ZrSiS/WS₂ monolayer junction by ML-r2SCAN+rVV10 with HSE06 band edges (remark: this method failed a lab check) → electron barrier 1.09 eV